Q: What does ML-DFT (r2SCAN) give for the BaLuHO2(1-20) surface (P1)?
A: The ionization energy is 4.5 eV.